compound; functional; remark; formation energy E_f [eV atom⁻¹]
a-Ga₂₄.₇Hf₆.₅Sn₃.₈In₃O₆₂; ML-r²SCAN+rVV10; a learned potential made the glass; -2.28
a-BN (atomic ratio B:N = 52:48, density 2.555 g/cm³); ML-r²SCAN+rVV10; a learned potential made the glass; -0.89
a-Ga₁₉In₁₂.₂Zn₁₁O₅₇.₈; ML-r²SCAN+rVV10; a learned potential made the glass; -1.83
a-Ta₁₉.₅Zr₁₀.₅O₆₉.₉; ML-r²SCAN+rVV10; a learned potential made the glass; -3.23
a-Ta₂₂.₆Bi₈.₄O₆₉; ML-r²SCAN+rVV10; a learned potential made the glass; -2.69
amorphous Sn92Mo4Zr4 oxide; ML-r²SCAN+rVV10; a learned potential made the glass; -1.83
a-SnGeSbSe (atomic ratio Sn:Ge:Sb:Se = 8:7:22:63); ML-r²SCAN+rVV10; a learned potential made the glass; -0.20
a-Si₂₃.₉Na₁₁.₆Al₄.₄O₆₀.₂; ML-r²SCAN+rVV10; a learned potential made the glass; -2.88
a-Al₂₀.₆Hf₉.₂La₈.₄O₆₁.₈; ML-r²SCAN+rVV10; a learned potential made the glass; -3.50
a-Hf₁₇.₁La₁₀.₅Si₆.₃Ta₁O₆₅.₁; ML-r²SCAN+rVV10; a learned potential made the glass; -3.61
a-InGeAsSe (atomic ratio In:Ge:As:Se = 10:18:25:47); ML-r²SCAN+rVV10; a learned potential made the glass; -0.18
a-WS (atomic ratio W:S = 84:16); ML-r²SCAN+rVV10; a learned potential made the glass; 0.26
amorphous Sb29As10Te51S10; ML-r²SCAN+rVV10; a learned potential made the glass; 0.00
ZrFeHf metallic glass (atomic ratio Zr:Fe:Hf = 41:39:20); ML-r²SCAN; a learned potential made the glass; 0.06
a-B₃₃.₈Y₁₃.₁O₁₈.₆N₃₄.₅; ML-r²SCAN+rVV10; a learned potential made the glass; -1.80
a-Ta₁₇.₅Hf₁₁.₉La₁.₂O₆₉.₄; ML-r²SCAN+rVV10; a learned potential made the glass; -3.32
a-LaWSeS (atomic ratio La:W:Se:S = 37:30:22:11); ML-r²SCAN+rVV10; a learned potential made the glass; -0.98
amorphous Sb71Li29 oxide; ML-r²SCAN+rVV10; a learned potential made the glass; -1.68
amorphous Ga20Te63Se17; ML-r²SCAN+rVV10; a learned potential made the glass; -0.16
a-Ta₁₆.₉Lu₁₂.₄Ti₃.₃O₆₇.₄; ML-r²SCAN+rVV10; a learned potential made the glass; -3.36
a-Ti₁₈.₈Ta₈.₂Al₅.₉O₆₇.₁; ML-r²SCAN+rVV10; a learned potential made the glass; -3.20
amorphous B41Si38Al21 oxide; ML-r²SCAN+rVV10; a learned potential made the glass; -2.82
a-Hf₁₉.₇Si₆.₈Ta₅.₈O₆₇.₆; ML-r²SCAN+rVV10; a learned potential made the glass; -3.41
amorphous Si52Ge15Te33; ML-r²SCAN+rVV10; a learned potential made the glass; 0.12
a-Sn₂₁.₁Al₁₄.₇O₆₄.₂; ML-r²SCAN+rVV10; a learned potential made the glass; -2.27
a-Lu₂₃Ta₇.₂Hf₅.₈O₆₄; ML-r²SCAN+rVV10; a learned potential made the glass; -3.62
a-Ga₃₉Zn₁.₂O₅₉.₈; ML-r²SCAN+rVV10; a learned potential made the glass; -1.99
a-Si₁₉.₅Ti₁₂.₄B₁.₇O₆₆.₄; ML-r²SCAN+rVV10; a learned potential made the glass; -3.04
a-Ge₁₆.₇W₉.₄Ti₂.₇Bi₁.₅O₆₉.₆; ML-r²SCAN+rVV10; a learned potential made the glass; -1.99
a-Si₂₃Na₉B₇O₆₁; ML-r²SCAN+rVV10; a learned potential made the glass; -2.78
amorphous As11Ge6Se83; ML-r²SCAN+rVV10; a learned potential made the glass; 0.01
amorphous Ti88B12 oxynitride with 45% N; ML-r²SCAN+rVV10; a learned potential made the glass; -2.32